crystal	symmetry	case	theory	remark	result
Ba2CuZrS5	Cmc21	-	ML-r2SCAN+rVV10	-	Drude plasma energy ħΩ_p 1.44 eV
C4H8CdBr2N8	P-1	-	ML-r2SCAN+rVV10	-	modulus of rigidity (G) 8.0 GPa
F-43m CuI(110) on P-3m1 ZrSe2(0001)	-	-	ML-r2SCAN+rVV10	this method failed a lab check	ideal work of separation 0.16 J/m²
Cr3Ge2Te24Br6Cl4	C2/c	-	ML-hybrid DFT (HSE06)	-	predicted Eg 1.19 eV
amorphous SnGaGeOx (Sn:Ga:Ge = 67:17:16)	-	-	ML-r2SCAN+rVV10	a learned potential made the glass	density 6.08 g/cm^3
junction between Ba0.5Pb0.5ZrO3 and LaScO3, coherently strained to (001)-oriented SrTiO3	-	-	an ML model of a dielectric-dependent hybrid + spin-orbit coupling	this method failed a lab check	valence band lineup (first layer measured from the second layer) 0.64 eV
Cu3Zn3Se4S2	Pna2_1	-	ML-r2SCAN+rVV10	-	B0 76 GPa
Ca	P6_3/mmc	dilute Mn solute	ML-DFT (r2SCAN)	-	E_sol relative to the pure solute element 0.71 eV
GaSc7O12	R-3	(0001) facet, from the bulk band edges	ML-DFT (r2SCAN)	-	ionization potential (IP) 6.20 eV
K4Na4YIn4I15	R3	-	ML-r2SCAN+rVV10	-	predicted Eg 2.75 eV
Sr8Ca4Mo3WO24	P2_1	-	ML-r2SCAN+U and HSE06	-	static εr 25.0
amorphous SiO2/HfO2 with an oxide layer of 75% Sn and 25% B	-	-	ML-DFT (r2SCAN)	a learned potential made the glass; this method failed a lab check; the HfO2 is largely crystalline	ΔVth -0.041 V
CuBe3InS5	P1	Cu vacancy	ML-r2SCAN with HSE06 band edges	further charges may be stable	trap level Et − Ev (-1/0) 0.30 eV
amorphous TiGaAlOx (Ti:Ga:Al = 59:29:12)	-	-	ML-DFT (r2SCAN)	a learned potential made the glass	zero-frequency dielectric constant 20.2
Mg13Al2O16	R-3m	Al and Mg on each other's sites, charge: 0	ML-DFT (r2SCAN)	-	ΔE for site exchange of a nearby atom pair 0.42 eV
amorphous Si-B-O-N (cation ratio Si:B = 85:15, N/(N+O) = 0.32)	-	-	ML-r2SCAN with HSE06's shift	a learned potential made the glass; this method failed a lab check	predicted Tauc gap 5.43 eV